Re: ML-estimated thermal expansion coefficient of CrSiO₄
It's -2.6 10⁻⁶/K.
Re: ML-estimated thermal expansion coefficient of Ti₆Al₀.₅Mn₀.₅SiC₄
It's 9 10⁻⁶/K.
Re: ML-estimated thermal expansion coefficient of TaSe₀.₁₆S₁.₈₄
It's 11 10⁻⁶/K.